RbSrScMoO6 in #216 / ML-DFT-r2SCAN / formation energy per atom -2.86 eV per atom
BaSn5Te6 in #12 / ML-r2SCAN+rVV10 / average electron effective mass 0.178 m_0